These calculated values have been blurred a little, so none is exact

## monoclinic HfO2, single Li interstitial as a nearest neighbour of Ba at a site normally held by Hf
approximate HSE06 results
remark: the host may rearrange around Ba_Hf(0)
E_B (neutral): 4.86 eV

## LaAlO3, mobile interstitial Na [+1], rhombohedral
approximate r2SCAN results
kinetic barrier to long-range diffusion (in all three dimensions): 1.29 eV

## α-Al2O3 in R-3c, nearest-neighbour configuration of a vacant O site and the Hf-on-Al substitution
approximate HSE06 results
complex binding energy for total charge +2: 0.12 eV

## bixbyite In2O3, vacancy on the O sublattice in the first coordination shell of Sn occupying one In site
approximate HSE06 results
complex binding energy with E_F at the conduction band's bottom: 0.21 eV

## α-Ge, single B atom replacing Ge with a single S atom replacing Ge as its nearest neighbour
approximate HSE06 results
transition level above valence band (+1/0): -0.08 eV

## silicon, interstitial Ni atom in the first coordination shell of S on the Si sublattice
approximate HSE06 results
binding energy of the +2 complex: 0.16 eV

## alpha-quartz SiO2 in P3221, magnesium replacing a silicon atom next to a hydrogen atom at an interstitial site
approximate HSE06 results
remark: Mg_Si–H_i(-3) is lower with its parts further apart; the host may rearrange around Mg_Si–H_i(-3); Mg_Si–H_i(-3) may not be converged
ε(-1/-3) referenced to the valence band edge: 7.64 eV

## wurtzite AlN in P63mc, nearest-neighbor pair of substitutional Y on the Al sublattice and S substituting for N
approximate HSE06 results
charge-conserving binding energy for S_N(0) + Y_Al(0) → S_N–Y_Al(0): 0.2 eV

## InGaZnO4 in P2/m, vacancy on the Zn sublattice and substitutional W on the In site on neighbouring sites, an ordered alloy
approximate HSE06 results
binding energy (positive if they attract) (W_In(+2) + v_Zn(-2) → W_In–v_Zn(0)): 1.69 eV

## rutile GeO2 in P42/mnm, F on O's site next to Ga on Ge's site
approximate HSE06 results
neutral complex dissociation energy: 3.57 eV

## ZrSiO4 in I41/amd, F on the O site next to P at a Si site
approximate HSE06 results
ε(+2/0) referenced to the valence band edge: 3.33 eV

## monoclinic ZrO2, complex of Ge substituting for Zr and Sr on the Zr sublattice at nearest-neighbour separation
approximate HSE06 results
binding energy (positive if they attract) (Fermi level at the conduction band's bottom): -0.41 eV

## HfZrO4 in Pc, F on O's site next to La on Zr's site, an ordered alloy
approximate HSE06 results
binding energy (positive if they attract) (F_O(+1) + La_Zr(0) → F_O–La_Zr(+1)): 0.5 eV

## In0.5Ga0.5As, with In and Ga in alternate (001) planes (the real alloy is mostly random), vacancy of As next to a vacancy of In
approximate HSE06 results
ε(+1/0) − E_V: 0.24 eV

## 4H-SiC, nearest-neighbor pair of a C_i interstitial and substitutional Ge on the Si sublattice
approximate HSE06 results
binding energy (attraction positive) for Ge_Si(0) + C_i(-1) → Ge_Si–C_i(-1): -0.65 eV

## BAs in F-43m, Ar interstitial [0], zinc-blende
approximate HSE06 results
migration energy (in all three dimensions): 1.55 eV

## TiO2 in P42/mnm, vanadium migration by the interstitial mechanism, rutile, charge +5
approximate DFT (r2SCAN) results
remark: In r2SCAN a form with the displaced host atom further from the guest, or the host further rearranged, lies up to 0.3 eV below the lowest compact form
migration barrier along [0 0 1]: 0.05 eV

## GaP in F-43m, Mn in interstitial configuration with charge 0, zinc-blende, unpaired electrons: 3
approximate r2SCAN results
diffusion barrier (in all three dimensions): 0.39 eV

## Si2N2O in Cmc21, first-neighbour pair formed by B at a site normally held by Si and B occupying one Si site
approximate HSE06 results
remark: the host may rearrange around B_Si–B_Si(+1)
complex binding energy, B_Si(0) + B_Si(+1) → B_Si–B_Si(+1): 1.99 eV

## ZrN in Fm-3m, Ta(Zr) diffusing via V(Zr), rock-salt
approximate r2SCAN results
long-range migration barrier (in all three dimensions): 3.98 eV

## B4 ZnO, empty O lattice site in the first coordination shell of one F atom in place of a host O atom
approximate HSE06 results
energy of the +3/+1 transition above the valence band top: 1 eV

## fluorite CaF2, Na on Ca's site next to Na on Ca's site
approximate HSE06 results
transition level above valence band (+1/0): 0.51 eV

## wurtzite GaN in P63mc, Be occupying one Ga site paired with Be occupying one Ga site at nearest-neighbour distance
approximate HSE06 results
binding energy (positive if they attract) (Be_Ga(-1) + Be_Ga(-1) → Be_Ga–Be_Ga(-2)): 0 eV

## β-Ga2O3 in C2/m, Be on Ga's site next to Fe on Ga's site
approximate HSE06 results
energy gain upon Be_Ga(0) + Fe_Ga(0) → Be_Ga–Fe_Ga(0): 0.05 eV

## SiGe, ordered as zinc blende (the real alloy is random), P on Si's site next to a vacancy of Si
approximate HSE06 results
remark: P_Si–v_Si(-2) can rearrange into a lower defect; P_Si–v_Si(-3) can rearrange into a lower defect; P_Si–v_Si can rearrange into a lower defect
transition level above valence band (-2/-3): 0.9 eV

## zinc-blende ZnS, Ag_Zn-V_S pair
approximate HSE06 results
association energy for Ag_Zn(-1) + v_S(+2) → Ag_Zn–v_S(+1): 1.33 eV

## Sc2O3 in Ia-3, Sc-site Sn with an adjacent Sc vacancy in charge state -2, bixbyite
approximate r2SCAN results
migration barrier (in all three dimensions): 2.89 eV

## tetragonal SrTiO3, substitutional F on the O site and Sc on the Ti sublattice side by side
approximate HSE06 results
remark: sensitive to the host's soft mode; the perfect host can distort, which the reference lacks
binding energy in the neutral charge state: 3.39 eV

## zinc-blende ZnTe, N_Te-V_Te complex
approximate HSE06 results
remark: N_Te–v_Te can rearrange into a lower defect; v_Te can rearrange into a lower defect
binding energy at E_F = the valence band's top: 1.03 eV

## bulk 2H-WSe2, Ta on the W site next to a W vacancy
approximate HSE06 results
remark: Ta_W–v_W(-3) may not be converged
transition level above valence band (-2/-3): 1.59 eV

## zinc-blende GaAs, beryllium atom occupying a gallium site paired with a lithium atom at an interstitial site
approximate HSE06 results
binding energy (positive if they attract) (between neutral defects): 1.76 eV

## HfSiO4 in I41/amd, Si on the Hf site beside a F_O substitution
approximate HSE06 results
binding energy (positive if they attract) (between neutral defects): 2.32 eV